{"formula": "trinickel disulphide", "sg": "Pmmn", "xc": "ML-DFT (r2SCAN)", "ε″ (interband, 1.25 eV)": 29}